Surrogate-model predictions

ML-r2SCAN+rVV10 predicts that hexagonal NbAu2(10-11) covered by hexagonal WN(0001) has a work of separation of 4.7 J/m^2.